Surrogate-model predictions

At the estimated r2SCAN+rVV10 level, monoclinic MoO2(10-1) on top of BaAg2(011) shows a W_sep of 1.41 J/m^2.
At the estimated r2SCAN+rVV10 level, Ce(111) on Ni2Si(101) (Co2Si structure) (remark: this method has passed no lab check, and failed one on pairs that react) shows a W_sep of 3.43 J/m^2.
At the estimated r2SCAN+rVV10 level, Pm-3m Ti3AlN(111) on P63/mmc TaS2(0001) shows a W_sep of 2.72 J/m^2.
At the estimated r2SCAN+rVV10 level, Cmcm SrSn(010) on Pm-3m ScPd3(110) shows a W_sep of 2.16 J/m^2.
According to estimated r2SCAN+rVV10, BaSi2O5(100) on top of SrMg2As2(0001) has a W_sep of 0.66 J/m^2.
At the estimated r2SCAN+rVV10 level, CrB(010) on top of AlGaAs2(100) [zincblende (110)] (remark: this method failed a lab check: work of separation) shows a W_sep of 2.86 J/m^2.
At the estimated r2SCAN+rVV10 level, Sc5Ge3(10-10) on top of ScGe2(010) shows a W_sep of 2.97 J/m^2.
According to estimated r2SCAN+rVV10, In(101) on top of YH2(111) has a W_sep of 1.18 J/m^2.
At the estimated r2SCAN+rVV10 level, RhSi(111) on top of Al(111) shows a W_sep of 3.37 J/m^2.
According to estimated r2SCAN+rVV10, LiZn(111) on top of Na2O(111) (remark: this method failed a lab check: work of separation) has a W_sep of 0.91 J/m^2.
According to estimated r2SCAN+rVV10, AgCuS(010) on top of La2O2Se(01-11) has a W_sep of 0.72 J/m^2.
At the estimated r2SCAN+rVV10 level, Ru(10-11) on top of ZrAl3(101) shows a W_sep of 4.44 J/m^2.
According to estimated r2SCAN+rVV10, F-43m ZnSe(100) on Pmc21 InGaN2(100) [wurtzite (11-20)] has a W_sep of 1.61 J/m^2.
According to estimated r2SCAN+rVV10, P-6m2 WC(10-10) on Fm-3m Co2FeAl(110) has a W_sep of 4.7 J/m^2.
According to estimated r2SCAN+rVV10, V3Sn(100) on top of VNi3(001) has a W_sep of 4.68 J/m^2.
According to estimated r2SCAN+rVV10, PdGa(100) on top of SrO(100) (remark: this method failed a lab check: work of separation) has a W_sep of 0.86 J/m^2.